Surrogate-model predictions

rhombohedral B(10-11)/orthorhombic Ca2Ge(100) stack | ML-estimated r2SCAN+rVV10 | ideal work of separation (W_sep) 2.54 J/m^2
tetragonal Ta2B(001)/orthorhombic CaNb2O4(100) stack | ML-estimated r2SCAN+rVV10 (remark: this method failed a lab check: work of separation) | ideal work of separation (W_sep) 1.94 J/m^2
Cmcm HfGe2(010) on Im-3 IrP3(100) | ML-estimated r2SCAN+rVV10 (remark: this method failed a lab check: work of separation) | ideal work of separation (W_sep) 2.55 J/m^2
cubic ErMg(111)/hexagonal WN(10-10) stack | ML-estimated r2SCAN+rVV10 | ideal work of separation (W_sep) 3.1 J/m^2
cubic ZrRu(111)/trigonal BaMg2As2(0001) stack | ML-estimated r2SCAN+rVV10 (remark: this method failed a lab check: work of separation) | ideal work of separation (W_sep) 2.97 J/m^2
Fm-3m Au(111) on P-6m2 ZrTe(10-11) | ML-estimated r2SCAN+rVV10 | ideal work of separation (W_sep) 2.37 J/m^2
trigonal IrGe4(10-10)/tetragonal PrOCl(001) stack | ML-estimated r2SCAN+rVV10 (remark: this method failed a lab check: work of separation) | ideal work of separation (W_sep) 0.36 J/m^2
monoclinic NbSe3(001)/orthorhombic NiSi(001) stack | ML-estimated r2SCAN+rVV10 | ideal work of separation (W_sep) 1.82 J/m^2